| compound | space group | method | visible light transmission (VLT) through a 10 nm film [%] |
|---|---|---|---|
| CaTi2Ag2P3Pd12 | R3m | ML-r2SCAN | 22 |
| Mg<sub>2</sub>Al | Cmcm, #63 | ML-r2SCAN | 16 |
| LaSc<sub>2</sub>Al<sub>3</sub>Cu<sub>3</sub>Rh<sub>3</sub> | P2/c, #13 | ML-r2SCAN | 28 |
| Y<sub>6</sub>NiGe<sub>2</sub> | P-62m, #189 | ML-r2SCAN | 34 |
| ScRh3C | Pm-3m | ML-r2SCAN | 16 |
| Sc<sub>8</sub>Bi<sub>3</sub>Te<sub>4</sub> | C2/m, #12 | ML-r2SCAN | 40 |
| Li<sub>3</sub>Se<sub>8</sub> | R-3, #148 | ML-r2SCAN | 52 |
| Zr3Ti4Al13 | P4/mmm | ML-r2SCAN | 22 |
| GaPdIn | C2/m, #12 | ML-r2SCAN | 21 |
| ScNiCuSn | F-43m | ML-r2SCAN | 29 |
| MnRh<sub>3</sub>Al<sub>2</sub> | P-3m1, #164 | ML-r2SCAN | 26 |
| La<sub>5</sub>Co<sub>2</sub>SiPN<sub>3</sub> | C2/m, #12 | ML-r2SCAN | 38 |